Estimates, from a fitted model

# ML-estimated volume per atom [Å³/atom]; ML-estimated bulk modulus [gigapascals]; ML-estimated maximum zone-centre phonon frequency [cm⁻¹]; ML-estimated coefficient of thermal conductivity [W/(cm K)]; ML-estimated formation enthalpy [eV/atom]
Ce₅Sn₇Se₂, 28, 65, 186, 0.0478, -1.05
Si₃Cu, 17.2, 100, 462, 0.109, -0.01
TbPPt, 18.8, 130, 283, 0.125, -1.39
V₂Ag₂PdO₇ (C2/c, no. 15), 13.3, 70, 884, 0.0145, -1.55
Yb0.1Lu0.9CuS2, 20, 75, 348, 0.0169, -1.55
B₃H₂NSb₂I₄, 25, 16, 2157, 0.0233, -0.21
Fe₂.₉₂Ge₁.₀₂O₀.₁₅Te₁.₈₅ (P6₃/mmc, no. 194), 18.6, 43, 352, 0.054, -0.19
Sr₁₄Co₂Tl₄N₇, 26, 47, 440, 0.0096, -0.60
terbium ruthenate (Tb₂Ru₂O₇) (P4₂/ncm, no. 138), 12.0, 190, 693, 0.0392, -2.49
SrBi2Se, 32, 42, 134, 0.072, -0.97
Li5InTe4, 26, 24, 340, 0.0178, -0.94
TbSiLaO₅, 13.7, 120, 955, 0.0256, -3.71
Tl₂BiBr₃Cl₃O₅ (P1̄, no. 2), 24, 20, 800, 0.0073, -0.73
Cs₀.₂Rb₁.₈PtS₂, 27, 38, 336, 0.0144, -1.06
Zn₇In₂S₆F₈, 16.4, 63, 486, 0.0169, -1.76
Na₃PrB₂Se₁.₂O₄.₈, 15.6, 50, 1461, 0.0169, -2.45
Ti₅HS₄Cl₅O, 19.3, 29, 1029, 0.0201, -1.76
F5MoTl, 18.0, 15, 675, 0.0119, -2.44
AgHS4O14, 13.3, 18, 1994, 0.0284, -1.15
WH₆C₂S₂NO, 12.2, 14, 3295, 0.0177, -0.34
Na₂PH₁₅O₁₁, 9.2, 26, 3306, 0.0113, -1.37
K4BaAs2, 37, 19, 170, 0.0081, -0.67
BaN3H7C4BrO4 (Pnma), 12.1, 17, 3048, 0.0134, -0.79
HfSnH4NF7, 11.8, 26, 1967, 0.0085, -2.20
CsC₃H₇N₂O₅, 11.0, 14, 3321, 0.0150, -0.86
Ag₀.₀₂₅₂Cu₀.₃₉₄₈Bi₂Se₃ (R3̄m, no. 166), 27, 44, 178, 0.0063, -0.32
Y₃Fe₃B₂O₁₂, 11.1, 170, 1102, 0.0497, -2.83
Sr₃Si₂V₄ (C2/c, no. 15), 23, 54, 356, 0.0414, -0.28
Sr₂Ni₀.₉₈Mg₀.₀₂MoO₆, 12.1, 150, 826, 0.0283, -2.52
Cu2PbI4 (I-42m), 33, 17, 154, 0.0064, -0.44
Au₂P₇Rh₁₂, 14.0, 210, 426, 0.180, -0.63
K₂CaO₃, 17.8, 48, 740, 0.0202, -1.87